Predictions of a model fitted to DFT for real and hypothetical materials (not first-principles results)

When hexagonal Ni₁₉Th₅Si₆ [P6/mmm, No. 191] is calculated with ML-r²SCAN, the predicted VBM–CBM gap is 0.00 eV.

When orthorhombic IrPt₃Ac₄ [Pmm2, No. 25] is calculated with ML-r²SCAN, the predicted VBM–CBM gap is 0.00 eV.

We ran ML-r²SCAN on orthorhombic Ti₆Pa₁₉KN₃₂ [Amm2, No. 38] and found that its predicted VBM–CBM gap is 0.00 eV.

We ran ML-r²SCAN on tetragonal TaCr₃Ag₂Se₈ [I4̄2m, No. 121] and found that its predicted VBM–CBM gap is 0.13 eV.